tetragonal MgRu$_2$SiTi (I4mm) by ML-r2SCAN -> C$_{33}$ 213 GPa
monoclinic La$_4$In$_4$Ga (C2/m) by ML-r2SCAN -> C$_{33}$ 86 GPa
orthorhombic AgRu$_3$P$_2$ (Pmc2$_1$) by ML-r2SCAN -> C$_{33}$ 292 GPa
tetragonal FZr$_2$Ni$_3$ (P4/mmm) by ML-r2SCAN -> C$_{33}$ 191 GPa
orthorhombic CsRbGa$_6$Te$_4$S$_4$ (Cmmm) by ML-r2SCAN+rVV10 -> C$_{33}$ 47 GPa
CsRbAgBi (P21/m) by ML-r2SCAN+rVV10 -> C$_{33}$ 22 GPa
Nb2NiRh (P4/mmm) by ML-r2SCAN -> C$_{33}$ 349 GPa
monoclinic Ga$_3$Ru$_3$Zn$_2$As (Cm) by ML-r2SCAN -> C$_{33}$ 260 GPa